# Machine-learning estimates for known or invented materials

According to an ML model of the study of a defect (r2SCAN+rVV10, against HSE06's band edges), a S interstitial in SnGe2S3 in I-42m (remark: further charges may be stable) has a defect's formation energy in mid-gap, under the growth that favours it of 1.3 eV.

According to ML-r2SCAN with HSE06 band edges, S vacancy in Li4Zr3S8 in P4132 (in the growth that favours it most) (remark: further charges may be stable) has a formation energy with Fermi level in mid gap of 0.5 eV.

At the ML model of the study of a defect (r2SCAN, against HSE06's band edges, with one trapped carrier's self-interaction removed) level, substitutional Al on the Mg site in CaMgZn2Cd2S6 in Imm2 (remark: further charges may be stable) shows a defect's formation energy in mid-gap, under the growth that favours it of -0.6 eV.

At the ML-r2SCAN with HSE06 band edges level, Ba on K's site in KZn4As2P in P4/mmm (in the growth that favours it most) (remark: further charges may be stable) shows a formation energy with Fermi level in mid gap of 0.2 eV.

At the ML model of the study of a defect (r2SCAN, against HSE06's band edges) level, substitutional Au on the Si site in Ag6SiO4(SO4) in I41/amd (remark: further charges may be stable) shows a defect's formation energy in mid-gap, under the growth that favours it of 3.6 eV.

At the ML-r2SCAN with HSE06 band edges level, S vacancy in Ba2TeS in P3m1 (in the growth that favours it most) (remark: further charges may be stable) shows a formation energy with Fermi level in mid gap of -0.7 eV.

According to ML-r2SCAN with HSE06 band edges, Ni at an interstitial site in BaSr4Au2O8 in I4/mmm (in the growth limit that most favours this defect) (remark: further charges may be stable) has a formation energy with Fermi level in mid gap of 2.8 eV.

At the ML-r2SCAN with HSE06 band edges level, substitutional Mn on the Tm site in pyrochlore Tm2Ti2O7 (in the growth limit that most favours this defect) (remark: further charges may be stable) shows a formation energy with Fermi level in mid gap of 0.7 eV.

At the ML model of the study of a defect (r2SCAN, against HSE06's band edges) level, interstitial Pd in PtSi64 in R-3m (remark: further charges may be stable) shows a defect's formation energy in mid-gap, under the growth that favours it of 1.4 eV.

At the ML-r2SCAN+rVV10 with HSE06 band edges level, Br at an interstitial site in AgIn3As2Te2 in P-4m2 (in the growth limit that most favours this defect) (remark: further charges may be stable) shows a formation energy with Fermi level in mid gap of 2.1 eV.

According to ML-r2SCAN+rVV10 with HSE06 band edges, Tb on Ge's site in Ge2SeS in Pmc21 (in the growth that favours it most) (remark: further charges may be stable) has a formation energy with Fermi level in mid gap of 1.2 eV.

At the ML model of the study of a defect (r2SCAN, against HSE06's band edges) level, substitutional Cu on the Al site in ordered Ga0.875Al0.125As in F-43m (remark: further charges may be stable) shows a defect's formation energy in mid-gap, under the growth that favours it of 0.7 eV.

According to an ML model of the study of a defect (r2SCAN, against HSE06's band edges), interstitial Li in RaO in P212121 (remark: further charges may be stable) has a defect's formation energy in mid-gap, under the growth that favours it of 0.0 eV.

According to ML-r2SCAN with HSE06 band edges, a Sb antisite on the S site in SbAsS3 in P-1 (in the growth limit that most favours this defect) (remark: further charges may be stable) has a formation energy with Fermi level in mid gap of 1.3 eV.

According to ML-r2SCAN with HSE06 band edges, substitutional Li on the Mg site in Mg5ZnO6 in C2/m (in the growth limit that most favours this defect) (remark: further charges may be stable) has a formation energy with Fermi level in mid gap of -0.7 eV.

At the ML-r2SCAN with HSE06 band edges level, an O interstitial in Sr2As2O7 in C2/c (in the growth limit that most favours this defect) (remark: further charges may be stable) shows a formation energy with Fermi level in mid gap of 2.3 eV.

According to ML-r2SCAN+rVV10 with HSE06 band edges, H at an interstitial site in CdSe in P63mc (in the growth limit that most favours this defect) (remark: further charges may be stable) has a formation energy with Fermi level in mid gap of 1.5 eV.

According to ML-r2SCAN with HSE06 band edges, substitutional Cl on the O site in BaSr2MgSi2O8 in P-3m1 (in the growth limit that most favours this defect) (remark: further charges may be stable) has a formation energy with Fermi level in mid gap of 2.3 eV.

At the ML-r2SCAN with HSE06 band edges level, substitutional Fe on the Cd site in CdSiAsP in I212121 (in the growth limit that most favours this defect) (remark: further charges may be stable) shows a formation energy with Fermi level in mid gap of 1.1 eV.

At the ML-r2SCAN with HSE06 band edges level, substitutional Ca on the Hf site in HfO2 in P21/c (in the growth limit that most favours this defect) (remark: further charges may be stable) shows a formation energy with Fermi level in mid gap of 0.2 eV.

At the ML model of the study of a defect (r2SCAN+rVV10, against HSE06's band edges) level, substitutional Er on the Ag site in Ag3InGa2Se6 in I-4 (remark: further charges may be stable) shows a defect's formation energy in mid-gap, under the growth that favours it of 1.6 eV.

According to ML-r2SCAN with HSE06 band edges, Si on As's site in Ta4Co5As5 in I-4 (in the growth that favours it most) (remark: further charges may be stable) has a formation energy with Fermi level in mid gap of 0.8 eV.

According to an ML model of the study of a defect (r2SCAN, against HSE06's band edges), substitutional Si on the Ga site in ordered AgGaSe0.5S1.5 in C2 (remark: further charges may be stable) has a defect's formation energy in mid-gap, under the growth that favours it of 0.4 eV.

At the ML-r2SCAN with HSE06 band edges level, an O interstitial in La2ZrO5 in R-3m (in the growth limit that most favours this defect) (remark: further charges may be stable) shows a formation energy with Fermi level in mid gap of 0.0 eV.